Surrogate-model predictions

- TiAl(101) on WC-ended W2C(110) (ζ-Fe2N structure): estimated r²SCAN+rVV10 (remark: this method has passed no lab check, and failed one on pairs that react) work of separation W$_{sep}$ 4.12 J m-2
- P63/mmc Os(0001) on Pnma Cr3C(001): estimated r²SCAN+rVV10 work of separation W$_{sep}$ 6.54 J m-2